Estimated by a model fitted to DFT

Within ML-estimated HSE06, the vacancy-strontium pair (V_O–Sr_Si) in α-quartz SiO2 (remark: shallow levels aren't counted) is found to have a transition level above valence band (-1/-2) of 5.34 eV.

Sr_i diffusion in orthorhombic Si2N2O in Cmc2_1 (q = +2) was studied in surrogate r2SCAN, where its migration barrier equals 1.12 eV.

The nitrogen-magnesium pair (N_O–Mg_La) in hexagonal La2O3 in P-3m1 was studied in ML-predicted HSE06, where its binding energy (positive if they attract) (Mg_La(-1) + N_O(+5) → Mg_La–N_O(+4)) equals 2.23 eV.

Within ML-estimated HSE06, the vacancy-sulfur pair (V_Ga–S_P) in zinc-blende GaP is found to have a binding energy (positive if they attract) (S_P(+1) + v_Ga(0) → S_P–v_Ga(+1)) of 0.59 eV.